Machine-learning estimates, not calculations

Compound  Method  Remark  Work of interfacial separation [J m⁻²]
Nb3Te(111) [Pm-3n] on top of NbSi2(0001) [P6222]  ML-predicted r²SCAN+rVV10  -  3.8
Ni2In3(0001) [P-3m1] on top of GaN(100) [F-43m]  ML-predicted r²SCAN+rVV10  this method failed a lab check: work of separation  2.9